Rough figures, taken from calculations and perturbed at random

{"compound": "zinc telluride", "space_group": "F-43m", "system": "N hopping between interstitial positions, zinc-blende, q=-1", "method": "approximate r2SCAN meta-GGA", "remark": "The final single points moved r2SCAN's barrier by +0.13 eV, so it depends on the k-points, or on which electronic state a run finds", "migration barrier (in all three dimensions) [eV]": 1}
{"compound": "alumina", "space_group": "C2/m", "system": "In–vacancy pair moving on the Al sublattice, θ-phase, q=-3", "method": "approximate r2SCAN meta-GGA", "migration barrier (along [0 1 0]) [eV]": 2.78}
{"compound": "platinum", "space_group": "Fm-3m", "system": "Zn–vacancy pair moving on the Pt sublattice, fcc", "method": "approximate r2SCAN meta-GGA", "migration barrier (in all three dimensions) [eV]": 0.8}
{"compound": "boron nitride", "space_group": "F-43m", "system": "Co hopping between interstitial positions, zinc-blende, q=+1, unpaired electrons: 2", "method": "approximate HSE06 hybrid DFT", "migration barrier (in all three dimensions) [eV]": 2.01}
{"compound": "gallium arsenide", "space_group": "F-43m", "system": "Ru hopping between interstitial positions, zinc-blende, q=+2", "method": "approximate r2SCAN meta-GGA", "remark": "At the highest saddle the closed shell isn't the lowest electronic state; If the spin changes on the way, to 2 unpaired electrons, the barrier in r2SCAN in the smaller cell could be as low as 1.29 eV; If the spin changes on the way, to 4 unpaired electrons, the barrier in r2SCAN in the smaller cell could be as low as 1.36 eV", "migration barrier (in all three dimensions) [eV]": 1.29}
{"compound": "TiO2", "space_group": "I41/amd", "system": "Ru migration by the interstitial mechanism, anatase, charge +2", "method": "approximate HSE06 hybrid DFT", "migration barrier (in all three dimensions) [eV]": 1.69}
{"compound": "scandium oxide", "space_group": "Ia-3", "system": "Be–vacancy pair moving on the Sc sublattice, bixbyite, q=-4", "method": "approximate r2SCAN meta-GGA", "remark": "The guest and the vacancy have formal charges of one sign, so they may repel, and be kept together only by the definition", "migration barrier (in all three dimensions) [eV]": 2.54}
{"compound": "SiGe", "space_group": "F-43m", "system": "Ta migration by the interstitial mechanism, ordered zinc-blende, charge +1, unpaired electrons: 2", "method": "approximate r2SCAN meta-GGA", "migration barrier (in all three dimensions) [eV]": 2.18}
{"compound": "copper", "space_group": "Fm-3m", "system": "Au–vacancy pair moving on the Cu sublattice, fcc", "method": "approximate r2SCAN meta-GGA", "migration barrier (in all three dimensions) [eV]": 0.26}
{"compound": "zinc sulfide", "space_group": "F-43m", "system": "In hopping between interstitial positions, zinc-blende, q=+1", "method": "approximate r2SCAN meta-GGA", "migration barrier (in all three dimensions) [eV]": 0.68}
{"compound": "YAG", "space_group": "Ia-3d", "system": "S–vacancy pair moving on the O sublattice, garnet, q=0", "method": "approximate HSE06 hybrid DFT", "remark": "At the highest saddle the closed shell isn't the lowest electronic state", "migration barrier (along [1 -1 -1]) [eV]": 3.59}
{"compound": "cadmium telluride", "space_group": "F-43m", "system": "Au hopping between interstitial positions, zinc-blende, q=+1", "method": "approximate HSE06 hybrid DFT", "migration barrier (in all three dimensions) [eV]": 0.16}
{"compound": "tin dioxide", "space_group": "P4_2/mnm", "system": "La hopping between interstitial positions, rutile, q=+3", "method": "approximate r2SCAN meta-GGA", "remark": "The lowest form's or the saddle's largest moves, in the smaller cell and then in HSE06, add up to over 0.8 Å, so HSE06's value is less sure", "migration barrier (in all three dimensions) [eV]": 2.2}
{"compound": "germanium dioxide", "space_group": "P4_2/mnm", "system": "As hopping between interstitial positions, rutile, q=+5", "method": "approximate r2SCAN meta-GGA", "migration barrier (along [1 0 0]) [eV]": 1.45}